# ML estimates (not simulated directly)

ML-DFT-r2SCAN predicts that a-S-Sb-Hf (35 at.% Sb and 20 at.% Hf, balance S) (remark: a learned potential made the glass) has a static dielectric constant of 24. ML-DFT-r2SCAN predicts that amorphous Te70W24Zr6 oxide (remark: a learned potential made the glass) has a static dielectric constant of 23. ML-DFT-r2SCAN predicts that a-P-Te (43 at.% Te, balance P) (remark: a learned potential made the glass) has a static dielectric constant of 26. ML-DFT-r2SCAN gives a-Sc-W-Bi-O (cation ratio Sc:W:Bi = 65:23:12) (remark: a learned potential made the glass) a static dielectric constant of 20. ML-DFT-r2SCAN gives amorphous Al45Y28Ta27 oxide (remark: a learned potential made the glass) a static dielectric constant of 15. ML-DFT-r2SCAN predicts that a-Si₂₉.₆Al₅.₆O₅₈.₉N₅.₈ (remark: a learned potential made the glass) has a static dielectric constant of 4.6. ML-DFT-r2SCAN gives a-Si-W-Mg-O (cation ratio Si:W:Mg = 76:16:8) (remark: a learned potential made the glass) a static dielectric constant of 5.0. ML-DFT-r2SCAN gives a-Ge-Te-Se (42 at.% Te and 8 at.% Se, balance Ge) (remark: a learned potential made the glass) a static dielectric constant of 31. ML-DFT-r2SCAN gives a-Zr-Al-O (cation ratio Zr:Al = 83:17) (remark: a learned potential made the glass) a static dielectric constant of 22. ML-DFT-r2SCAN predicts that amorphous C44B48H8 at 2.418 g/cm³ (remark: a learned potential made the glass) has a static dielectric constant of 14. ML-DFT-r2SCAN gives a-S-Si-Ge-Ga (39 at.% Si, 10 at.% Ge and 8 at.% Ga, balance S) (remark: a learned potential made the glass) a static dielectric constant of 10. ML-DFT-r2SCAN gives a-Ta-As-Te (30 at.% As and 24 at.% Te, balance Ta) (remark: a learned potential made the glass) a static dielectric constant of 20.